Surrogate-model predictions

SiC (P63mc), Sc_Si–V_Si complex [+3], 4H
functional: surrogate HSE06
migration enthalpy: 4.91 eV